Learned estimates of DFT results.

* K2MgGe4 in F-43m: ML-DFT-r2SCAN tensile modulus 37.5 GPa
* Bi24PAs7Se48 in P1, triclinic: ML-r2SCAN+rVV10 tensile modulus 33.6 GPa
* MgRuO4 in I41md, tetragonal: ML-DFT-r2SCAN tensile modulus 187 GPa
* Tc3C2O in C2/m, monoclinic: ML-DFT-r2SCAN tensile modulus 414 GPa